compound & symmetry & system & theory & remark & result \\
\hline
La$_2$Te$_3$O$_{12}$ & R-3c, rhombohedral & neutral O monovacancy, under oxygen-rich conditions & ML-r2SCAN & - & formation enthalpy 2.1 eV \\
SiGe12Bi24 & P63/mmc & - & ML-r2SCAN & - & formation enthalpy 0.1 eV atom⁻¹ \\
Al$_2$Ca$_5$Sb$_6$ & Pbam, orthorhombic & Ge atom occupying a Sb lattice site & ML-r2SCAN+rVV10 with HSE06 band edges & further charges may be stable & (0/−) level relative to the valence band maximum 0.1 eV \\
lead (001) on top of Si-terminated A15-type trimolybdenum silicide (110) & - & - & ML-r2SCAN+rVV10 & this method failed a lab check & work of separation 1.4 J m⁻² \\
monolayer ZrS3 on Rh(110) & - & - & ML-r2SCAN+rVV10 & - & unrelaxed interfacial cleavage energy 3.5 J m⁻² \\
K3Ba2Mg2PaCu4S10 & I41/a & (100) surface & ML-r2SCAN & - & ionisation energy 3.7 eV \\
In$_{0.0625}$Al$_{0.5625}$Ga$_{0.375}$As$_{0.9375}$P$_{0.0625}$–MgS$_{0.9375}$Se$_{0.0625}$ heterointerface, (110) orientation, at the in-plane lattice constant of InP & - & - & ML-HSE06 + spin-orbit coupling & this method failed a lab check & VBM of In$_{0.0625}$Al$_{0.5625}$Ga$_{0.375}$As$_{0.9375}$P$_{0.0625}$ relative to MgS$_{0.9375}$Se$_{0.0625}$ 2.2 eV \\
MgCaSrSi$_2$S$_7$ & P2$_1$/c, monoclinic & T = 300 K & ML-r2SCAN & - & isotopically pure lattice thermal conductivity 0.8 W/(m·K) \\
Nb$_2$O$_5$ & C2/c, monoclinic & - & ML-r2SCAN+rVV10 & - & formation enthalpy -2.9 eV atom⁻¹ \\
glassy Al$_{26.9}$Si$_{8.1}$Y$_{3.5}$O$_{61.6}$ & - & - & an ML model of a learned potential & - & ρ 3.0 g/cm^3 \\
Fe$_4$Nb$_3$Mn$_4$HfB$_{12}$ & Immm, orthorhombic & - & ML-r2SCAN, from the Fermi surface & - & mean plasma energy ħω_p 2.5 eV \\
C$_6$H$_{10}$Cl$_4$N$_2$U & P2$_1$/c, monoclinic & - & ML-r2SCAN+rVV10 & - & effective mass of holes 17 m_e \\